Estimates, from a fitted model

# ML-estimated highest optical phonon frequency [THz]; ML-estimated thermal conductivity [W/(m K)]; ML-estimated enthalpy of formation ΔH_f [eV/atom]; ML-estimated bulk modulus [GPa]
RbTaTi₃O₉ is 28, 1.77, -3.1, 98
Rb₃NaP₃AuF₂₂ is 27, 0.97, -2.7, 14.5
NiNa₃.₈Li₀.₂C₆Br₂N₂ (#26) is 68, 1.90, -0.35, 23.4
SbHO2 is 59, 2.35, -1.2, 26.8
NaAsGa₂ is 7.1, 1.83, -0.33, 35.6
S₁₆H₈I₂Cs₂O₂ is 59, 0.75, -0.36, 10.3
Rb₂LiCd(CN)₆ (#225) is 61, 1.61, -0.09, 14.7
Sr₆Pr₃I₁₉ is 4.1, 0.58, -1.9, 19.4
SiDyAl is 11, 23.0, -0.65, 89
CaGeN₂ is 24, 13.4, -0.8, 126
SrCo3Br8 is 7.6, 1.10, -1.1, 17.1
Sr2CoCrO6 is 23, 2.21, -2.4, 133
LiTaS₂ (#194) is 13, 7.4, -1.4, 93
Cu₃Ru₂PbO₉ is 21, 2.63, -1.0, 120
Si₀.₉₅As₀.₀₅ is 16, 32.1, -0.04, 88
CsAlCl3 is 13, 0.78, -1.9, 16.3